Calculated results with some random noise added

compound & symmetry & system & theory & remark & binding energy (positive if they attract) (Fermi level at the conduction band's bottom) [eV] \\
\hline
4H-silicon carbide & P6_3mc, No. 186 & defect pair of a substitutional B impurity at the C site and a substitutional Be impurity at the Si site & approximate HSE & B_C–Be_Si can rearrange into a lower defect & -1.76 \\